Machine-learning estimates, not calculations

With ML-estimated r2SCAN+rVV10, we obtain for a film of Ir(100) on Zr5Si3(0001) a work of separation per unit area of 5.3 J/m^2.
Calculations on Pm-3m Sr3SnO(110) on R-3c AlF3(01-12) with ML-estimated r2SCAN+rVV10 (remark: this method failed a lab check: work of separation) yield a work of separation per unit area of 0.6 J/m^2.
With ML-estimated r2SCAN+rVV10, we obtain for TiAl(101) on Sc2Si2O7(110) (thortveitite structure) (remark: this method failed a lab check: a work of adhesion's change between two substrates) an interface separation energy of 1.3 J/m^2.
With ML-estimated r2SCAN+rVV10, we obtain for a film of Cu3Au(100) on Ba2Nb5O9(001) a work of separation per unit area of 1.3 J/m^2.
Calculations on a film of Ti(10-11) on Ti3Ge(101) with ML-estimated r2SCAN+rVV10 yield a work of separation per unit area of 4 J/m^2.
Calculations on a film of FeCo(110) on cubic La2O3(110) with ML-estimated r2SCAN+rVV10 (remark: this method failed a lab check: work of separation) yield a work of separation per unit area of 1.1 J/m^2.
Calculations on a film of KInTe2(100) on CaCd2P2(0001) with ML-estimated r2SCAN+rVV10 yield a work of separation per unit area of 0.5 J/m^2.
Calculations on Pm-3m SrTl(110) on Pnma PdSi(101) with ML-estimated r2SCAN+rVV10 yield a work of separation per unit area of 1.9 J/m^2.
Calculations on a film of Mo2C(101) on RuO2(100) with ML-estimated r2SCAN+rVV10 yield a work of separation per unit area of 3.9 J/m^2.
Calculations on a film of Cr3C(001) on CdCl2(0001) with ML-estimated r2SCAN+rVV10 (remark: this method failed a lab check: work of separation) yield a work of separation per unit area of 0.9 J/m^2.
With ML-estimated r2SCAN+rVV10, we obtain for Co(0001) on TiO2-ended BaTiO3(001) (cubic perovskite structure) (remark: this method failed a lab check: a work of adhesion's change between two substrates) an interface separation energy of 1.8 J/m^2.
Calculations on Pnma BaCeO3(010) on I4/mmm Sr2ZnN2(001) with ML-estimated r2SCAN+rVV10 yield a work of separation per unit area of 0.9 J/m^2.
With ML-estimated r2SCAN+rVV10, we obtain for a film of ScGe(010) on Sn(101) a work of separation per unit area of 1.4 J/m^2.
Calculations on a film of Fe2B(001) on TaC(100) with ML-estimated r2SCAN+rVV10 yield a work of separation per unit area of 3.6 J/m^2.
Calculations on a film of Fe3C(010) on ScPt(110) with ML-estimated r2SCAN+rVV10 yield a work of separation per unit area of 3.4 J/m^2.
Calculations on TiAl(101) bonded to CoO-terminated delafossite-structured PtCoO2(01−11) with ML-estimated r2SCAN+rVV10 (remark: this method has passed no lab check, and failed one on pairs that react) yield an interface separation energy of 3.7 J/m^2.
With ML-estimated r2SCAN+rVV10, we obtain for Pm-3m BaMoO3(100) on F-43m GaSb(100) (remark: this method failed a lab check: work of separation) a work of separation per unit area of 1 J/m^2.
Calculations on a film of Ag3Sn(100) on Ti3AlC2(0001) with ML-estimated r2SCAN+rVV10 yield a work of separation per unit area of 3.6 J/m^2.
With ML-estimated r2SCAN+rVV10, we obtain for a film of ZrGe2(010) on TiGa3(101) a work of separation per unit area of 2.7 J/m^2.
With ML-estimated r2SCAN+rVV10, we obtain for a film of HfSiS(001) on Nb3Se4(11-20) a work of separation per unit area of 0.5 J/m^2.
Calculations on a film of TiRe(100) on AlF3(01-12) with ML-estimated r2SCAN+rVV10 (remark: this method failed a lab check: work of separation) yield a work of separation per unit area of 0.8 J/m^2.
Calculations on a film of CaSb2O6(10-12) on Rb2PtS2(001) with ML-estimated r2SCAN+rVV10 yield a work of separation per unit area of 0.7 J/m^2.
With ML-estimated r2SCAN+rVV10, we obtain for a film of 6H SiC(10-10) on AlN(10-10) a work of separation per unit area of 4.4 J/m^2.
Calculations on a film of Rb3AuO(110) on BaSiN2(010) with ML-estimated r2SCAN+rVV10 yield a work of separation per unit area of 1 J/m^2.